Estimates, from a fitted model

For each compound: ML-estimated band gap [electron volts]; ML-estimated shear modulus [GPa]; ML-estimated elastic modulus [GPa]; ML-estimated Debye characteristic temperature [kelvins]; ML-estimated atomic volume Ω [Å³]
Cs5Ag2As3O9 3.21 11.5 30.3 178 22.1
Cd0.75Zn0.25Te 1.63 16.0 43.1 173 31.9
CsEr2Ag3Se5 1.79 22.2 56 192 25.9
NaBi3(ClO2)2 3.14 23.0 58 215 18.44
Ir0.4Mo0.6Se2 0.86 25.1 62 205 20.7
MoS0.21Se1.79 1.56 35.0 85 263 19.83
In2FeSe3.76S0.24 1.22 16.7 43.2 194 26.2
Na2PdO2 1.69 33.5 85 373 13.22
SrGa4Se7 2.75 20.5 55 226 25.4
Ba1.812H2.618Br0.4Cl0.6 3.20 18.6 46.2 235 21.4
BeSnN2 2.64 107 261 615 10.78
CaPbN2 1.31 60 146 353 14.79
Sb4As4H12N2O19 3.82 13.6 35.2 256 12.02
Bi1.5Sb0.5Te0.36Se2.64 0.33 20.5 51 178 28.6
Ge0.969Al0.0008Ga0.0252Mo0.005O2 4.69 50 128 475 12.25
Na3Zn4SiP5 1.86 30.5 78 350 19.39